# A fitted model's guesses for known or invented materials

When a dilute Mn dopant in Al (aluminium) (space group #225) is calculated with ML-r2SCAN, the heat of solution ΔH$_{sol}$ from the pure element is -0.61 eV.

We ran ML-r2SCAN on LaCo2Si4 (space group Pnma) and found that its predicted energy gap is 0.00 eV.

We ran ML-r2SCAN on a neutral missing Y atom in Ir$_3$Y$_4$Ge$_{20}$ (space group #223) (Y-rich) and found that its ΔE$_f$ is 3.09 eV.

We ran ML-r2SCAN with HSE06 band edges on WSi$_2$ deposited on ZnO(0001) (remark: this method failed a lab check) and found that its Schottky barrier Φ$_n$ is -0.57 eV.

We ran ML-r2SCAN on Al$_4$ZnAg (space group #12) and found that its bulk modulus B is 95 GPa.

We ran ML-r2SCAN+rVV10 on paired Cd-on-Be and Be-on-Cd antisites in Cd$_3$BeTe$_4$ (space group #121) (charge: 0) and found that its energy required to interchange two atoms on nearby lattice sites is 0.02 eV.

We ran ML-r2SCAN on Mg$_3$Zn/a-HfO$_2$ (remark: a learned potential made the glass) and found that its unrelaxed W$_{sep}$ is 1.89 J/m².

When Al0.875Ga0.125P0.8125Sb0.1875/In0.6875Al0.3125As0.75Sb0.25 on GaAs(001) is calculated with ML-HSE06+SOC (remark: this method failed a lab check), the conduction band discontinuity ΔE$_c$ (positive if higher in the second layer) is -0.01 eV.